Estimates from a network trained on simulations for materials that may not exist:

When the Re(0001)/ML PdS2 junction is calculated with ML-r²SCAN+rVV10, the unrelaxed interfacial cleavage energy is 3.47 J m⁻².
When the NiTe2/ML MoTe2 junction is calculated with ML-r²SCAN+rVV10, the unrelaxed interfacial cleavage energy is 0.31 J m⁻².
We ran ML-r²SCAN+rVV10 on the Ru(10-10)/ML WSSe (Se side down) junction and found that its unrelaxed interfacial cleavage energy is 1.32 J m⁻².
We ran ML-r²SCAN+rVV10 on the NiTe2/ML SnO junction and found that its unrelaxed interfacial cleavage energy is 0.26 J m⁻².
We ran ML-r²SCAN+rVV10 on the ZrC(100)/ML GeSe junction and found that its unrelaxed interfacial cleavage energy is 1.03 J m⁻².
We ran ML-r²SCAN+rVV10 on the Ag(111)/ML GeSe junction and found that its unrelaxed interfacial cleavage energy is 0.88 J m⁻².
We ran ML-r²SCAN+rVV10 on the Pd(111)/ML Bi2Se3 junction and found that its unrelaxed interfacial cleavage energy is 1.56 J m⁻².
We ran ML-r²SCAN+rVV10 on the Ir(111)/ML GaS junction and found that its unrelaxed interfacial cleavage energy is 0.90 J m⁻².
We ran ML-r²SCAN+rVV10 on the Zn(10-10)/ML ZrSe3 junction and found that its unrelaxed interfacial cleavage energy is 0.66 J m⁻².
When the Hf(0001)/ML HfSe2 junction is calculated with ML-r²SCAN+rVV10, the unrelaxed interfacial cleavage energy is 1.97 J m⁻².
We ran ML-r²SCAN+rVV10 on the RhTe2/ML α-In2Se3 (tetrahedral In down) junction and found that its unrelaxed interfacial cleavage energy is 0.28 J m⁻².
When monolayer SnS on HfTe2 is calculated with ML-r²SCAN+rVV10, the unrelaxed interfacial cleavage energy is 0.30 J m⁻².
We ran ML-r²SCAN+rVV10 on monolayer HfS2 on Ta(110) and found that its unrelaxed interfacial cleavage energy is 2.54 J m⁻².
We ran ML-r²SCAN+rVV10 on the Pb(111)/ML arsenene junction and found that its unrelaxed interfacial cleavage energy is 0.41 J m⁻².
When monolayer PdSe2 on Ni(111) is calculated with ML-r²SCAN+rVV10, the unrelaxed interfacial cleavage energy is 2.60 J m⁻².
We ran ML-r²SCAN+rVV10 on the Ca2N/ML ZrS3 junction and found that its unrelaxed interfacial cleavage energy is 3.15 J m⁻².
We ran ML-r²SCAN+rVV10 on the Re(10-10)/ML PtTe2 junction and found that its unrelaxed interfacial cleavage energy is 2.49 J m⁻².
We ran ML-r²SCAN+rVV10 on the Ru(11-20)/ML arsenene junction and found that its unrelaxed interfacial cleavage energy is 4.71 J m⁻².
We ran ML-r²SCAN+rVV10 on the CuZn(110)/ML BiOBr junction and found that its unrelaxed interfacial cleavage energy is 0.31 J m⁻².
We ran ML-r²SCAN+rVV10 on the Re(0001)/ML ZrS3 junction and found that its unrelaxed interfacial cleavage energy is 3.40 J m⁻².
We ran ML-r²SCAN+rVV10 on monolayer MoS2 on TaN(100) and found that its unrelaxed interfacial cleavage energy is 1.63 J m⁻².
When monolayer TiS3 on Cu(111) is calculated with ML-r²SCAN+rVV10, the unrelaxed interfacial cleavage energy is 1.35 J m⁻².
When monolayer WSSe (Se side down) on Ir(110) is calculated with ML-r²SCAN+rVV10, the unrelaxed interfacial cleavage energy is 1.52 J m⁻².
We ran ML-r²SCAN+rVV10 on the As(01-12)/ML α-In2Se3 (octahedral In down) junction and found that its unrelaxed interfacial cleavage energy is 0.35 J m⁻².